At the ML-HSE06 + SOC level, the Al0.25Ga0.75As0.625Sb0.375/CdS heterojunction, coherently strained to (001)-oriented InP (remark: this method failed a lab check) shows a conduction-band offset (CdS minus Al0.25Ga0.75As0.625Sb0.375) of -0.61 eV.
At the ML-DFT-r2SCAN level, As2Ge3 (R-3m, No. 166) shows an intrinsic resistivity at 300 K of 25.7 μΩ·cm.
According to ML-r²SCAN+rVV10 with HSE06 band edges, CoAl(110) on Ga2O3(100) (β-gallia structure) has a φ_Bn of 0.31 eV.
At the ML-DFT-r2SCAN level, BaCa3F4S8Sb4 (P1, No. 1) shows an electronic part of the relative permittivity at the r²SCAN level of 6.43.
According to ML-DFT-r2SCAN, Ge8Mn9Nb2Si3 (100) (P-42m, No. 111) has a WF of 4.47 eV.
At the ML-r²SCAN+rVV10 level, melt-quenched amorphous SiSrBaOxNy (Si:Sr:Ba = 85:11:4, O:N = 85:15) (remark: a learned potential made the glass) shows a Young's modulus E of 79 GPa.
According to ML-r²SCAN+U, MgO3V (Pnma, No. 62) has a conduction-band effective mass of 1.25 mₑ.
At the ML-r²SCAN+U level, As3K3O8 (P-3m1, No. 164) (remark: without LO-TO splitting) shows a highest Γ-point phonon frequency of 939 cm⁻¹.
At the ML-DFT-r2SCAN level, Ce5NiSn3 (10-10) (P6_3/mcm, No. 193) shows a WF of 3.71 eV.
At the ML-DFT-r2SCAN level, Hf3Os2Sb2 (100) (I4/mmm, No. 139) shows a WF of 4.26 eV.
According to ML-r²SCAN+rVV10 with HSE06 band edges, TiO2(110) (P4_2/mnm) contacted by body-centered cubic Na(110), lattice match 4 (remark: this method failed a lab check) has a φ_Bn of 0.39 eV.
According to ML-DFT-r2SCAN, a dilute Al solute in Cr (Im-3m) has a dissolution energy from the elemental solute of -0.40 eV.
At the ML-r²SCAN+rVV10 level, a neutral P monovacancy (VP) in scandium monophosphide (Fm-3m, No. 225) (P-rich regime) shows a formation energy of 3.26 eV.
At the ML-DFT-r2SCAN level, CaCoO6Zr2 (R-3, No. 148) shows an E_form of -3.09 eV per atom.
According to ML-DFT-r2SCAN, ordered CoGe0.5Si0.5 (P2_1, No. 4) has a shear modulus of 108 GPa.
At the ML-DFT-HSE06 level, Mo on V's site in LaV2O6(IO3) (Pbcm) (remark: further charges may be stable) shows a (1+/0) defect level above the top of the valence band of 2.93 eV.
At the ML-r²SCAN with HSE06 band edges level, OsB2 on CdTe(001) (remark: this method failed a lab check) shows a φ_Bn of 0.31 eV.
According to ML-DFT-r2SCAN, Na3Th(VO4)(V2O7) (P-1) has a hole effective mass m_p* of 9.1 mₑ.
According to ML-DFT-r2SCAN, Ba in Ti at 900 K has a free energy change per solute atom on segregation from the bulk to grain boundaries of -0.58 eV.
At the ML-DFT-HSE06 level, GdO8ScYYb (Pmm2, No. 25) shows a predicted E_g of 3.60 eV.
At the ML-DFT-HSE06 level, dipotassium hexafluorostannate (Imm2, No. 44) shows a high-frequency dielectric constant of 1.92.
At the ML-DFT-r2SCAN level, CaLiLuS3 (P-3m1, No. 164) shows an E_form of -2.19 eV per atom.
According to ML-DFT-r2SCAN, melt-quenched amorphous Ge0.31Sb0.38Se0.16S0.15 (remark: a learned potential made the glass) has a static relative permittivity ε_r of 28.1.
According to ML-r²SCAN on a learned potential's paths, migration of the N vacancy in N4NaNb3 (P-3m1, No. 164) (path: the easiest) has a barrier height for migration of 2.26 eV.